According to ML-r2SCAN+SOC, Pb8O13P2 [C2/m] has a coefficient α of the SOC-induced valence-band spin splitting of 0.0000 eV Å. At the ML-r2SCAN+SOC level, ordered Ba3In4Te2.5Se1.5S3 [C2/m] shows a coefficient α of the SOC-induced valence-band spin splitting of 0.0000 eV Å. At the ML-r2SCAN+SOC level, Ge3H11N6O3PS2 [P-1] shows a coefficient α of the SOC-induced valence-band spin splitting of 0.0000 eV Å. At the ML-r2SCAN+SOC level, AgLi2Sr2NaO5 [Pm] shows a coefficient α of the SOC-induced valence-band spin splitting of 0.0861 eV Å.